Actually the ML-estimated forbidden gap of Co$_{0.85}$Cd$_{0.15}$CrO$_4$ is 1.44 eV.
The room-temperature ML-estimated highest Raman-active frequency of Cd$_4$Te$_6$S$_{13}$Cl$_6$ is 410 cm⁻¹.
K$_2$Na$_7$Ga$_5$Se$_{12}$ (RT): ML-estimated band gap E_g = 2.7 electron-volts
Ba3Ag2Sn2S7.76O0.24 possesses an ML-estimated band gap of 2.34 eV.
Mo2.26Re2.74Si3 [I4/mcm] sample notes — ML-estimated Debye temperature θ_D should be 370 kelvins.
So the ML-estimated heat of formation of Li$_4$Mg$_3$F$_{10}$ is -3.6 eV/atom.
The ML-estimated optical refractive index of Ca$_{0.3}$Eu$_{0.7}$O is 2.15.
"Ti$_{0.08}$Sn$_{0.92}$O$_2$","ML-estimated band gap","4.92 electron volts"